Within ML-DD-RSH-CAM, the point defect Pr(Na) in orthorhombic AgNa3O2 (Ibam) (remark: further charges may be stable; 4f levels left out) is found to have a transition level above valence band (+1/0) of 3.0 eV.

Se on N's site in Zr2N2Se (P63/mmc) was studied in ML-hybrid DFT (HSE06) (remark: further charges may be stable), where its transition level above valence band (+1/0) equals 1.2 eV.

The point defect F(O) in tetragonal Au2MgO4 (I41/a) was studied in ML-hybrid DFT (HSE06) (remark: further charges may be stable), where its transition level above valence band (+1/0) equals 2.0 eV.

Within ML-hybrid DFT (HSE06), the point defect Cl(O) in orthorhombic InAl4Y3O12 (Amm2) (remark: further charges may be stable) is found to have a transition level above valence band (+1/0) of 5.3 eV.